TiN(001) deposited on V-terminated aluminium diboride-structured VB2(0001) was studied in ML-r2SCAN+rVV10 (remark: this method failed a lab check), where its ideal work of separation equals 3.24 J/m².

Cu(001) on YF3(111) (β-YF3 structure) was studied in ML-r2SCAN+rVV10 (remark: this method failed a lab check), where its ideal work of separation equals 0.60 J/m².

Ir(111) deposited on N-terminated antiperovskite-structured Ti3AlN(001) was studied in ML-r2SCAN+rVV10 (remark: this method failed a lab check), where its ideal work of separation equals 4.45 J/m².

Ni(001) deposited on M′-fergusonite-structured YTaO4(−111) was studied in ML-r2SCAN+rVV10 (remark: this method failed a lab check), where its ideal work of separation equals 1.41 J/m².

Within ML-r2SCAN+rVV10, Tl(0001) deposited on orthorhombic perovskite-structured CaTiO3(001) (remark: this method failed a lab check) is found to have an ideal work of separation of 0.52 J/m².

Na(110) deposited on SiO2(110) (rutile type) was studied in ML-r2SCAN+rVV10 (remark: this method failed a lab check), where its ideal work of separation equals 1.15 J/m².

Within ML-r2SCAN+rVV10, CuPd(110) deposited on TiSi-terminated Mn5Si3-structured Ti5Si3(0001) (remark: this method failed a lab check) is found to have an ideal work of separation of 3.87 J/m².

CuAu(101) on Re-ended ReB2(0001) (rhenium diboride structure) was studied in ML-r2SCAN+rVV10 (remark: this method failed a lab check), where its ideal work of separation equals 3.64 J/m².